Estimates for ideal, clean interfaces

IrO$_{2}$ (100) [P4$_{2}$/mnm] on an YSi$_{2}$ (11-20) [P6/mmm] substrate | estimated r2SCAN+rVV10 | work of separation W$_{sep}$ 3.61 J/m²
Pnnm NiSb2(101) on Fm-3m TaN(100) | estimated r2SCAN+rVV10 | work of separation W$_{sep}$ 1.62 J/m²
Fm-3m LaH2(111) on P-31m InSiTe3(0001) | estimated r2SCAN+rVV10 (remark: this method failed a lab check: work of separation) | work of separation W$_{sep}$ 1.55 J/m²
Cmcm YGe(010) on Pmmn CuTe(001) | estimated r2SCAN+rVV10 | work of separation W$_{sep}$ 1.24 J/m²
YAg (111) [Pm-3m] on a NdB$_{6}$ (111) [Pm-3m] substrate | estimated r2SCAN+rVV10 | work of separation W$_{sep}$ 2.05 J/m²
HfW$_{2}$ (100) [Fd-3m] on a NiMnSb (111) [F-43m] substrate | estimated r2SCAN+rVV10 | work of separation W$_{sep}$ 4.36 J/m²
YZn (100) [Pm-3m] on a UO$_{2}$F$_{2}$ (0001) [R-3m] substrate | estimated r2SCAN+rVV10 (remark: this method failed a lab check: work of separation) | work of separation W$_{sep}$ 2.52 J/m²
Na (111) [Im-3m] on a CoB (001) [Pnma] substrate | estimated r2SCAN+rVV10 | work of separation W$_{sep}$ 1.75 J/m²
MgRh$_{2}$O$_{4}$ (110) [Fd-3m] on a BAs (110) [F-43m] substrate | estimated r2SCAN+rVV10 | work of separation W$_{sep}$ 2.59 J/m²
MoTe$_{2}$ (001) [P2$_{1}$/m] on an Au (110) [Fm-3m] substrate | estimated r2SCAN+rVV10 | work of separation W$_{sep}$ 1 J/m²
WB (001) [I4$_{1}$/amd] on a Pt$_{2}$Ge$_{3}$ (100) [Pnma] substrate | estimated r2SCAN+rVV10 | work of separation W$_{sep}$ 2.92 J/m²
AlAsO$_{4}$ (10-12) [P3$_{1}$21] on a ZrO$_{2}$ (110) [Pca2$_{1}$] substrate | estimated r2SCAN+rVV10 | work of separation W$_{sep}$ 1.72 J/m²
NbGa$_{3}$ (001) [I4/mmm] on a HfMo$_{2}$ (100) [Fd-3m] substrate | estimated r2SCAN+rVV10 | work of separation W$_{sep}$ 4.34 J/m²
PbS (100) [Fm-3m] on a NaRhO$_{2}$ (10-14) [R-3m] substrate | estimated r2SCAN+rVV10 | work of separation W$_{sep}$ 1.01 J/m²
Mo$_{3}$Te$_{4}$ (10-11) [R-3] on a MgH$_{2}$ (110) [P4$_{2}$/mnm] substrate | estimated r2SCAN+rVV10 (remark: this method failed a lab check: work of separation) | work of separation W$_{sep}$ 0.62 J/m²
P42/mnm V8N(100) on Pm-3m SrTl(100) | estimated r2SCAN+rVV10 | work of separation W$_{sep}$ 2.65 J/m²
YB$_{4}$ (100) [P4/mbm] on a Bi (0001) [R-3m] substrate | estimated r2SCAN+rVV10 | work of separation W$_{sep}$ 1.06 J/m²
Pm-3m FeNi3(111) on Pm-3m TbZn(110) | estimated r2SCAN+rVV10 | work of separation W$_{sep}$ 3.39 J/m²
W(110) on Ti-ended PbTiO3(100) (tetragonal perovskite structure) | estimated r2SCAN+rVV10 (remark: this method failed a lab check: a work of adhesion's change between two substrates) | work of separation W$_{sep}$ 2.44 J/m²
Mn$_{2}$Au (103) [I4/mmm] on a SrZn$_{2}$P$_{2}$ (10-11) [P-3m1] substrate | estimated r2SCAN+rVV10 (remark: this method failed a lab check: work of separation) | work of separation W$_{sep}$ 1.33 J/m²
Fm-3m Co2FeAl(100) on I4/mcm Cr5B3(001) | estimated r2SCAN+rVV10 | work of separation W$_{sep}$ 5.88 J/m²
KHgF$_{3}$ (100) [Pm-3m] on a CuPN$_{2}$ (101) [I-42d] substrate | estimated r2SCAN+rVV10 | work of separation W$_{sep}$ 2 J/m²
YB$_{4}$ (001) [P4/mbm] on a Xe (100) [Fm-3m] substrate | estimated r2SCAN+rVV10 (remark: this method failed a lab check: work of separation) | work of separation W$_{sep}$ 0.3 J/m²
LaAlO$_{3}$ (01-12) [R-3c] on a Cu$_{2}$WS$_{4}$ (001) [I-42m] substrate | estimated r2SCAN+rVV10 | work of separation W$_{sep}$ 0.35 J/m²
Re (10-10) [P6$_{3}$/mmc] on a TaN (100) [Fm-3m] substrate | estimated r2SCAN+rVV10 | work of separation W$_{sep}$ 3.78 J/m²
Ccce AuSn4(001) on Pbcn V2C(010) | estimated r2SCAN+rVV10 | work of separation W$_{sep}$ 2.71 J/m²
TiSb$_{2}$ (112) [I4/mcm] on a Pd$_{2}$Si (0001) [P-62m] substrate | estimated r2SCAN+rVV10 | work of separation W$_{sep}$ 2.24 J/m²
YSe (100) [Fm-3m] on a LaZn$_{5}$ (10-10) [P6/mmm] substrate | estimated r2SCAN+rVV10 | work of separation W$_{sep}$ 1.46 J/m²
Pd$_{3}$Sn (111) [Pm-3m] on a CuInS$_{2}$ (103) [I-42d] substrate | estimated r2SCAN+rVV10 (remark: this method failed a lab check: work of separation) | work of separation W$_{sep}$ 1.57 J/m²
P63/mmc Cd(0001) on Fd-3m LaRu2(111) | estimated r2SCAN+rVV10 | work of separation W$_{sep}$ 1.98 J/m²
SnSe (100) [Pnma] on a SrIn$_{2}$P$_{2}$ (10-10) [P6$_{3}$/mmc] substrate | estimated r2SCAN+rVV10 | work of separation W$_{sep}$ 0.45 J/m²
Ta (110)–Ta$_{2}$Si (112) interface | estimated r2SCAN+rVV10 (remark: this method has passed no lab check, and failed one on pairs that react) | work of separation W$_{sep}$ 4.68 J/m²